Within ML-r2SCAN+rVV10, Ge12H8CuBr2P2O4 in P21/c is found to have a band gap pressure coefficient of -62 meV/GPa.